Surrogate-model predictions

| Compound | Method | Work of separation (WoS) [J m-2] |
|---|---|---|
| Li2O(111)/Zr2N2S(0001) | estimated r²SCAN+rVV10 | 0.41 |
| Pna21 ZnGeN2(100) on P-3m1 La2O2S(01-11) | estimated r²SCAN+rVV10 | 1.49 |